# Neural-network predictions for real and hypothetical materials (not simulated directly)

[ML-HSE] Sr3SnOSe4 (Pa-3): estimated band gap = 2.8 eV
[ML-HSE06 with spin-orbit coupling] KNa3PbO4 (P-1, No. 2): estimated band gap = 2.9 eV
[ML-HSE] LaI2Br2 (C2/c, No. 15): estimated band gap = 2.3 eV
[ML-HSE06 with spin-orbit coupling] SrZn7Te8O32 (C2, No. 5): estimated band gap = 2.8 eV
[ML-HSE] InSnF3 (Cmc21, No. 36): estimated band gap = 2.9 eV
[ML-GW (G₀W₀@r2SCAN)] BaTiP2S8 (P-3): estimated band gap = 1.8 eV
[ML-HSE] Sc2GeTe4 (I-42d, No. 122): estimated band gap = 0.9 eV
[ML-DD-r2SCANH with spin-orbit coupling] BaAu3GaS4 (Pnna, No. 52): estimated band gap = 2.9 eV
[ML-HSE] Hf5WN6 (C2/m, No. 12): estimated band gap = 0.0 eV
[ML-HSE] Ra8Cu4Te3WS24 (Cmc21, No. 36): estimated band gap = 1.4 eV
[ML-HSE] KEuCl4 (I-4, No. 82): estimated band gap = 2.1 eV
[ML-HSE] BiAl3Te6 (P63/mcm, No. 193): estimated band gap = 1.6 eV